Estimates, from a fitted model

Columns: ML-estimated volume per atom [Å³]; ML-estimated Vickers hardness H_V [GPa]; ML-estimated formation enthalpy [eV/atom]
NiAsIr (P4/nmm) is 13.21 2.92 -0.29
Li2CeSi2 is 18.81 5.2 -0.56
Li2HfN2 is 10.06 9.5 -1.3
Ba5Lu8Zn4O21 is 13.85 8.6 -3.2
NbCu2P2S8 is 21.3 2.26 -0.56
La8NbSb8 is 32.5 3.34 -1.3
PrCuSn is 23.6 2.82 -0.63
H4C9IO2F8 is 12.48 1.34 -0.8
K16V2Fe3O16 is 18.37 2.43 -1.9
Pr2MgSi2 is 23.8 5.2 -0.73
Sr2Cu2Te2As2O13 is 14.06 4.90 -1.7
CuCr5C8 is 9.21 15.8 0.12
ScSn2As (Cmcm, no. 63) is 23.0 2.50 -0.63
Hf2Bi is 23.0 3.20 -0.38
Yb4V10NdCu3O30 is 11.58 10.3 -2.7
Sr6P5 is 27.5 3.07 -1.2